Estimates for ideal, clean interfaces

formula & functional & remark & work of separation [J/m²] \\
\hline
hexagonal Sc$_{2}$O$_{2}$S(0001)/cubic CdS(100) & ML-r2SCAN+rVV10 & - & 0.4 \\
cubic ZrRu(100)/β-W(100) & ML-r2SCAN+rVV10 & - & 5.7 \\
Pm-3m Ni3Si(111) on P63/mmc C(0001) & ML-r2SCAN+rVV10 & - & 0.4 \\
TaB(111) (CrB type) covered by V(110) & ML-r2SCAN+rVV10 & this method has passed no lab check, and failed one on pairs that react & 5.2 \\
Zn(0001) on YSi(010) (CrB structure) & ML-r2SCAN+rVV10 & this method has passed no lab check, and failed one on pairs that react & 1.9 \\
cubic YH$_{2}$(111)/cubic AuZn(111) & ML-r2SCAN+rVV10 & - & 2 \\
bcc Na(100)/monoclinic Li$_{3}$TaO$_{4}$(001) & ML-r2SCAN+rVV10 & this method failed a lab check: work of separation & 0.5 \\
tetragonal Ti$_{2}$N(110)/cubic AlP(110) & ML-r2SCAN+rVV10 & this method failed a lab check: work of separation & 3 \\